Predictions of a model fitted to DFT for real and hypothetical materials (not simulated directly).

ML-r²SCAN+rVV10 predicts that BaY2ZrPt4 [I4mm] has a Fermi-surface rms average of vF of 4.8 ×10⁵ m/s. ML-r²SCAN+U predicts that Mg30CoGaO32 [P-1] has a splitting between the lowest CB and the next like-spin CB of 0.2 eV. ML-DFT (r2SCAN) gives Co₄GaGe [P6̄m2] a density of 8.5 g/cm^3. ML-r²SCAN+rVV10 gives a film of LiGa(110) on RbErO₂(0001) a smallest cross-interface atomic separation of 3.6 Å. ML-DFT (r2SCAN) gives CsSrCaTaO₅ [P1̄] (T = 300 K) a median group velocity vg of the heat carriers of 2.1 km s⁻¹. ML-hybrid DFT (HSE06) gives Ni₂MnFe₃(AsO₄)₆ [R3] a predicted minimum direct band gap of 2.2 eV. ML-r²SCAN+U predicts that ZrMg(CO₃)₂ [R3̄] has an average elastic wave velocity vm of 4.6 km s⁻¹. ML-r²SCAN+rVV10 gives amorphous Y₅Ge₃₄Se₃₅S₂₆ (at.%) (remark: a learned potential made the glass) a bond length (mean) of 2.38 Å. ML-DFT (r2SCAN) predicts that KLiTl₆S₄ [Cm] has an average volume per atom of 29 Å³/atom. ML-hybrid DFT (HSE06) gives As₃O(PO₄)₃ [P2₁/c] a predicted minimum direct band gap of 4.9 eV. ML-DFT (r2SCAN) gives Mg3SnBi8Ir3Se18O6 [P42mc] a volume magnetization μ0M of 0.01 T. ML-DFT (r2SCAN) gives Pd5In2Ga [Pbam] a second-order elastic constant C13 of 127 GPa. ML-hybrid DFT (HSE06) predicts that ErWO₄Br [P1̄] has a refractive index anisotropy (Δn) of 0.09. ML-r²SCAN with HSE06 band edges gives ZnO(101̄0) with a Gd₃Si₅ overlayer (remark: this method failed a lab check; 4f levels left out) a p-type Schottky barrier height of 2.8 eV. ML-DFT (r2SCAN) predicts that V₆SnGe [Amm2] has a spin polarization of the current of -2 %. ML-r²SCAN+U predicts that RuTi₂O₆ [C2/c] (T = 300 K) has a wave-like tunneling share of κL in percent of 9.